Approximate values: calculated results with some random noise added.

At the approximate r2SCAN with hybrid band edges level, the conduction band offset (insulator minus the semiconductor) for amorphous Ta0.8Mg0.2O2.2 in contact with GaN (remark: a learned potential made the glass; this method failed a lab check: barrier for electrons) is 1.41 eV.
Here the binding energy Eb (> 0 is attractive) for neutral pair from neutral constituents for a Zn substitutional on Al complexed with a F substitutional on O (Zn(Al)–F(O)) in α-Al2O3 (R-3c) is given by approximate HSE06 as about 7.8 eV.
System: a Ca substitutional on Hf (Ca(Hf)) in baddeleyite-type HfO2 (remark: the host may rearrange around Ca_Hf(0)); functional: approximate PBE0; (-2/0) defect level above the top of the valence band: 1.70 eV.
Using approximate r2SCAN, we find that the upper-bound migration barrier for 3D percolation for diffusion of interstitial Ti in zircon-type ZrSiO4 (I4_1/amd, +4 charge state) (remark: In r2SCAN a form with the displaced host atom further from the guest, or the host further rearranged, lies up to 0.6 eV below the lowest compact form) is about 1.44 eV.
For Mg_Ge or Mg_Si at the Ge/Si(111) interface (1.95×10¹⁴ per cm²), we find the approximate HSE06 E(impurity at interface) − E(impurity in bulk Si) to be -0.94 eV.
The hole barrier from the first layer into the second layer for the junction between SrZr0.25Ti0.75O3 and Ba0.5Pb0.5HfO3, strained to PrScO3 (001), according to approximate dielectric-dependent hybrid + spin-orbit coupling, is about -0.41 eV.
Note that the approximate r2SCAN three-dimensional migration energy for diffusion of interstitial Ge in bixbyite Y2O3 (Ia-3, +4 charge state) is 1.6 eV.
Note that the approximate r2SCAN vacancy formation energy (VFE) for diffusion of the Pd(Rh)-V(Rh) complex in fcc Rh (Fm-3m) is about 1.6 eV.
Note that the approximate r2SCAN+rVV10 unrelaxed W_sep for Sb(0001)/single-layer BiOBr is about 0.27 J/m^2.
The predicted unrelaxed W_sep for Ir(100)/single-layer PdSe2 (remark: the sheet didn't stay whole), using approximate r2SCAN+rVV10, is 4.45 J/m^2.
Entry for K(110) on VN(001) (rock salt structure): approximate r2SCAN+rVV10 work of separation = 0.18 J/m^2.
Note that the approximate HSE06 binding energy Eb (> 0 is attractive) for neutral pair from neutral constituents for a Si vacancy complexed with a Sn substitutional on Si (V(Si)–Sn(Si)) in α-quartz SiO2 (P3_221) (remark: Sn_Si–v_Si(0) may not be converged; Sn_Si–v_Si can rearrange into a lower defect) is 1.8 eV.
The entry for H as an interstitial at the interface of In0.5Ga0.5P on GaAs(001) (1.56×10¹⁴ per cm²) records the approximate r2SCAN dopant energy at the interface relative to that in bulk In0.5Ga0.5P as about 0.0 eV.
For reference, the approximate HSE06 binding energy Eb (> 0 is attractive) for neutral pair from neutral constituents for an Y substitutional on Al complexed with a S substitutional on N (Y(Al)–S(N)) in wurtzite AlN (P6_3mc) is 0.13 eV.
